Surrogate-model predictions

Compound; Space group; Case; Theory; Remark; Result
HfZrO4; Pc; nearest-neighbor pair of Na in place of one Hf atom and Ga at a Zr site, an ordered alloy; ML-estimated HSE06; -; binding energy (positive if they attract) (Ga_Zr(0) + Na_Hf(+1) → Ga_Zr–Na_Hf(+1)) 1.06 eV
crystalline InGaZnO4, with Ga and Zn ordered in rows; -; nearest-neighbor pair of N replacing an O atom and Ca replacing a Ga atom; estimated HSE06; shallow levels aren't counted; thermodynamic charge transition level (+4/+3) from the valence band 0.79 eV
wurtzite GaN; P63mc; single Zr atom replacing Ga directly beside the Ca_Ga substitutional defect; surrogate HSE06; -; equilibrium binding energy at mid-gap 0.56 eV
3C-SiC; -; nearest-neighbor pair of an extra, interstitial Cu atom and Ag substituting for C; ML-estimated HSE06; -; charge-conserving binding energy for Ag_C(-3) + Cu_i(+1) → Ag_C–Cu_i(-2) 2.15 eV
rhombohedral perovskite LaAlO3; -; B_Al substitutional defect with substitutional P on the Al site as its nearest neighbour; estimated HSE06; -; reaction energy gain for B_Al(0) + P_Al(0) → B_Al–P_Al(0) 0.29 eV
orthorhombic Si2N2O; -; nearest-neighbour pair of substitutional Ti on the Si site and Se on the O sublattice; ML-estimated HSE06; shallow levels aren't counted; ε(-1/-2) measured down from the conduction band edge 0.93 eV
rutile SnO2; -; single Cu interstitial with an extra H atom between lattice sites as its nearest neighbour; ML-predicted HSE06; shallow levels aren't counted; E_C − ε(+2/0) 0.06 eV
low quartz (SiO2); -; nearest-neighbor pair of Y replacing a Si atom and Ge at a Si site; surrogate HSE06; -; binding energy (positive if they attract) (between neutral defects) 0.16 eV
diamond cubic Si; -; extra Fe atom between lattice sites and an extra O atom between lattice sites side by side; estimated HSE06; -; energy lowering upon pairing, Fe_i(+1) + O_i(0) → Fe_i–O_i(+1) 0.44 eV
2H-MoS2; P63/mmc; nearest-neighbor pair of Al on the Mo site and Al in place of one Mo atom; ML-HSE06; -; binding energy for Al_Mo(-2) + Al_Mo(-1) → Al_Mo–Al_Mo(-3) -0.35 eV
TiO2; -; Lu on Ti moving with a neighbouring V_Ti in the -5 charge state, anatase; ML-predicted HSE06; -; activation energy for migration 2.46 eV
β-Si3N4; -; Si on N's site next to Sr on Si's site; estimated HSE06; shallow levels aren't counted; transition level below conduction band (0/-1) 2.89 eV
C54 TiSi2; -; O_Ti–V_Ti complex; estimated r2SCAN; -; migration barrier 4.32 eV
bulk hexagonal BN; -; substitutional As on the N sublattice beside As on the N site; ML-estimated HSE06; shallow levels aren't counted; location of ε(-1/-2) above the valence band edge 5.52 eV
monoclinic HfO2; -; Ba on Hf's site next to interstitial K; ML-HSE06; shallow levels aren't counted; thermodynamic +1/-1 level above the valence band 1.39 eV
diamond-cubic germanium; -; substitutional chlorine next to the vanadium interstitial; estimated HSE06; -; binding energy (positive if they attract) (Cl_Ge(0) + vanadium_i(+1) → Cl_Ge–vanadium_i(+1)) 1.61 eV
β-Ga2O3; -; P_Ga-K_i complex; estimated HSE06; -; binding energy (positive if they attract) (Fermi level at the host's own trapped hole's level) -0.62 eV
diamond; -; Ni on C's site next to a vacancy of C; estimated HSE06; -; binding energy (positive if they attract) (Ni_C(0) + v_C(-1) → Ni_C–v_C(-1)) 8.56 eV
cuprite Cu2O; -; complex of silver at a copper site and magnesium in place of one copper atom; ML-HSE06; shallow levels aren't counted; transition level above valence band (+1/0) 1.62 eV
GaSb; -; +1 state of interstitial Re, zinc-blende; ML-estimated r2SCAN; -; migration barrier 0.98 eV
Mo; Im-3m; Lu hopping via vacancies, bcc, on Mo's site, paired with a vacancy of Mo; ML-predicted r2SCAN; -; diffusion barrier 1.65 eV
monoclinic ZrO2; -; complex of interstitial F and a single O vacancy at nearest-neighbour separation; ML-estimated HSE06; -; binding energy for all-neutral constituents 3.83 eV
α-SnO; P4/nmm; lanthanum atom occupying a tin site paired with nitrogen in place of one oxygen atom; surrogate HSE06; -; pair binding energy for a Fermi level at the valence band's top 0.36 eV
La2O3; P-3m1; interstitial bromine diffusion, hexagonal, charge +3; surrogate HSE06; -; hopping barrier for long-range diffusion 1.54 eV